Approximate values from a learned model for known or invented materials (not calculations)

Formula; Space group; Case; Method; Remark; Result
hexagonal ordered Ge₀.₁₂₅Si₀.₈₇₅C; P6₃mc, No. 186; -; ML-HSE06 hybrid DFT; -; ion-clamped dielectric constant 6.48
cubic Cu; Fm3̄m, No. 225; zinc dissolved at low concentration; ML-r2SCAN meta-GGA; -; heat of solution ΔH_sol from the pure element -0.26 eV
amorphous Te₉₀S₁₀; -; -; ML-r2SCAN+rVV10; a learned potential made the glass; density 5.53 g/cm³
triclinic O₅TaTe; P1, No. 1; neutral O-site vacancy, O-rich growth conditions; ML-r2SCANh; -; formation enthalpy 1.73 eV